# Values estimated by a neural network (not first-principles results)

NbWCr4 [F-43m], (111) surface; ML-r2SCAN meta-GGA; workfunction 4.04 eV
Au2CaO2 [Pnma]; ML-r2SCAN meta-GGA; shear elastic modulus 20.3 GPa